# ML estimates for real and hypothetical materials (not first-principles results)

compound & symmetry & theory & remark & result \\
\hline
tetragonal Tl$_{3}$Ca$_{2}$PaSe$_{6}$ (thallium calcium protactinium selenide) & I4$_{1}$/amd, No. 141 & ML-r²SCAN+rVV10 & - & mean electron effective mass 10.3 electron masses \\
amorphous Hf55P45 oxide & - & ML-r²SCAN+rVV10 & a learned potential made the glass & Young's modulus 83 GPa \\